Estimates for ideal, clean interfaces

{"compound": "TaB2(0001) on Hf5Ge3(10-10)", "method": "ML-estimated r2SCAN+rVV10", "work of separation [J/m²]": 4.7}
{"compound": "Pnma SrNbO3(100) on Fm-3m Co2FeAl(110)", "method": "ML-estimated r2SCAN+rVV10", "work of separation [J/m²]": 2.8}